Machine-learning estimates, not calculations

{"formula": "Ni5Ge3(110) [C2] on a GaN(0001)B [P6_3mc] substrate", "xc": "ML-r²SCAN+rVV10", "remark": "this method failed a lab check: work of separation", "work of interfacial separation [J m-2]": 3.29}
{"formula": "In(001) [I4/mmm] on a CuAu3(110) [Pm-3m] substrate", "xc": "ML-r²SCAN+rVV10", "work of interfacial separation [J m-2]": 2.34}
{"formula": "Gd2BiO2(103) [I4/mmm] on a RbLaO2(10-14) [R-3m] substrate", "xc": "ML-r²SCAN+rVV10", "remark": "this method failed a lab check: work of separation", "work of interfacial separation [J m-2]": 0.93}
{"formula": "PtP2(110) [Pa-3] on a KTaO3(110) [Pm-3m] substrate", "xc": "ML-r²SCAN+rVV10", "work of interfacial separation [J m-2]": 1.38}
{"formula": "BN(100) [F-43m] on a PrScO3(101) [Pnma] substrate", "xc": "ML-r²SCAN+rVV10", "work of interfacial separation [J m-2]": 2.89}
{"formula": "MgAu(110) [Pm-3m] on a PbF2(110) [Fm-3m] substrate", "xc": "ML-r²SCAN+rVV10", "remark": "this method failed a lab check: work of separation", "work of interfacial separation [J m-2]": 0.85}
{"formula": "CaAg(001) [Cmcm] on a ScAl3(110) [Pm-3m] substrate", "xc": "ML-r²SCAN+rVV10", "work of interfacial separation [J m-2]": 1.86}
{"formula": "NbIr3(110) [Pm-3m] on a BaTiO3(100) [P4mm] substrate", "xc": "ML-r²SCAN+rVV10", "remark": "this method failed a lab check: work of separation", "work of interfacial separation [J m-2]": 2.32}
{"formula": "ZrSiO4(100) [I4_1/amd] on a CrI3(0001) [R-3] substrate", "xc": "ML-r²SCAN+rVV10", "work of interfacial separation [J m-2]": 0.27}
{"formula": "TaC(100) [Fm-3m] on an Y2C(0001) [R-3m] substrate", "xc": "ML-r²SCAN+rVV10", "work of interfacial separation [J m-2]": 2.62}
{"formula": "MoO2(100) [P2_1/c] on an IrGe(011) [Pnma] substrate", "xc": "ML-r²SCAN+rVV10", "work of interfacial separation [J m-2]": 1.11}
{"formula": "Sn(110) [I4_1/amd] on a GeTe(11-20) [R3m] substrate", "xc": "ML-r²SCAN+rVV10", "remark": "this method failed a lab check: work of separation", "work of interfacial separation [J m-2]": 0.7}